Rough figures, taken from calculations and perturbed at random.

The approximate HSE06 result for the transition level below conduction band (-1/-2) of a hafnium–silicon defect pair (Hf$_\text{Y}$–Si$_\text{Y}$) in bixbyite Y$_{2}$O$_{3}$ is -0.13 eV.
In the approximate HSE06 description of hafnium-site titanium in ferroelectric orthorhombic HfO$_{2}$, the transition level below conduction band (+1/0) is about 5.32 eV.
Evaluating the transition level below conduction band (-1/-2) for a nitrogen–vacancy defect pair (N$_\text{As}$–v$_\text{Ga}$) in GaAs with approximate HSE06 gives about 0.9 eV.
Within the approximate HSE06 approximation, the transition level below conduction band (+2/+1) for a fluorine–vacancy defect pair (F$_\text{O}$–v$_\text{Ti}$) in rutile TiO$_{2}$ (remark: sensitive to the host's soft mode; F_O–v_Ti(+2) can rearrange into a lower defect; the host may rearrange around F_O–v_Ti(+2); a lower state of F_O–v_Ti(+2) may be missing; the host may rearrange around F_O–v_Ti(+1); F_O–v_Ti can rearrange into a lower defect) takes the value 2.8 eV.
The approximate HSE06 functional places the transition level below conduction band (+3/0) for a magnesium–silicon defect pair (Mg$_\text{Si}$–Si$_\text{C}$) in 4H-SiC at about 2.3 eV.
Approximate HSE06 transition level below conduction band (-1/-2) for a fluorine–vacancy defect pair (F$_\text{C}$–v$_\text{Si}$) in 4H-SiC (No. 186): about 0.18 eV.
Based on approximate HSE06, the transition level below conduction band (+2/+1) for a calcium–vacancy defect pair (Ca$_\text{Ga}$–v$_\text{N}$) in GaN is estimated at 2.25 eV.
System: a lanthanum–titanium defect pair (La$_\text{Hf}$–Ti$_\text{Hf}$) in HfZrO$_{4}$ (No. 7, alloy in an ordered configuration) (remark: the host may rearrange around La_Hf–Ti_Hf(+1)); functional: approximate HSE06; transition level below conduction band (+1/0): about 5.11 eV.
For reference, the approximate HSE06 transition level below conduction band (-1/-2) for a vacancy–hydrogen defect pair (v$_\text{Ga}$–H$_\text{i}$) in GaAs (remark: v_Ga–H_i can rearrange into a lower defect) is 0.39 eV.
Property: transition level below conduction band (-1/-2); system: Ge on Si's site next to a vacancy of Si in diamond cubic Si (Fd-3m) (remark: the host may rearrange around Ge_Si–v_Si(-2)); approximate HSE06 value: about -0.06 eV.
Based on approximate HSE06, the transition level below conduction band (+1/0) for Li on Ga's site next to Si on Ga's site in wurtzite GaN (P63mc) is estimated at 2.9 eV.
